Surrogate-model predictions

Compound  Method  Remark  Work of separation [J m⁻²]
Fm-3m NaBr(110) on P42/mnm MnF2(100)  surrogate r2SCAN+rVV10  -  0.4
I4/mcm Fe₂B(001) on top of Fd-3m C(100)  surrogate r2SCAN+rVV10  this method failed a lab check: work of separation  5.3
P6/mmm VB₂(10-11) on top of Im-3m V(100)  surrogate r2SCAN+rVV10  -  4.4
Im-3m Mo(100) on top of P4₂/m PdS(101)  surrogate r2SCAN+rVV10  this method failed a lab check: work of separation  3.9
R-3m NaInSe₂(10-14) on top of P-1 Nb₂Se₉(001)  surrogate r2SCAN+rVV10  -  0.2
C2/m TiO(201) on top of Pm-3m TmTl(100)  surrogate r2SCAN+rVV10  -  2.9
Fm-3m CoSi₂(111) on top of Fm-3m Pt(110)  surrogate r2SCAN+rVV10  -  4.3
Imma Zn₂SnO₄(010) [spinel (110)] on top of I-42d CdSnAs₂(110)  surrogate r2SCAN+rVV10  -  1.6
C2/m Ni3Sn4(100) on Fd-3m Si(100)  surrogate r2SCAN+rVV10  this method failed a lab check: work of separation  3.1
Pm-3m TbHg(100) on Pmmn Cu3Ge(001)  surrogate r2SCAN+rVV10  -  2.7
I4/mmm In(101) on top of Pm-3m VIr₃(100)  surrogate r2SCAN+rVV10  -  3.6
Pm-3m LaPd₃(111) on top of Fm-3m Rh₂P(111)  surrogate r2SCAN+rVV10  -  2.5